Surrogate-model predictions for possibly hypothetical materials (not first-principles results).

We ran ML-r2SCAN meta-GGA on the S impurity in Cu at T = 400 K and found that its Gibbs free energy of grain boundary segregation is -1.04 eV.

We ran ML-r2SCAN+U on SrCo2V2O8(101) in #142 (from the bulk band edges) and found that its ionisation energy is 6.32 eV.

When Fm-3m CaO(100) on Pnma PtGe(001) is calculated with ML-r2SCAN+rVV10 (remark: this method failed a lab check), the interfacial work of separation is 1.03 J/m^2.

We ran ML-r2SCAN+rVV10 on LaPu6Se8 in #38 and found that its bulk modulus B is 63 GPa.

We ran an ML model of the study of a defect (r2SCAN+rVV10, against HSE06's band edges) on interstitial S (S_i) in K2Mn3Po4 in #72 (remark: further charges may be stable) and found that its defect formation enthalpy at mid-gap EF under the growth conditions most favourable to the defect is 1.24 eV.

When Sn5Te6(001) in #6 is calculated with ML-r2SCAN+rVV10, the γ_surf is 0.24 J/m^2.

When amorphous hafnium silicate with a crystalline tantalum nitride metal gate is calculated with ML-r2SCAN meta-GGA (remark: a learned potential made the glass; this method failed a lab check), the effective work function (EWF) is 4.97 eV.

We ran ML-r2SCAN meta-GGA on Hf at infinite dilution in Mo in #229 and found that its heat of solution with respect to the pure elemental solute is -0.46 eV.